ML estimates.

compound & space group & method & bulk modulus [GPa] \\
\hline
Zr2Ta3Nb6V6Sb12 & P4_2/mmc, no. 131 & ML-DFT (r2SCAN) & 132 \\
Pr2YIn6CuRh2 & Fmm2 & ML-DFT (r2SCAN) & 83 \\